ML-r²SCAN gives Fe2P on AlN(0001) an interface energy E_int of 2.8 J m⁻².
ML-r²SCAN gives HfPd3/InAs(001) an interface energy E_int of 1.1 J m⁻².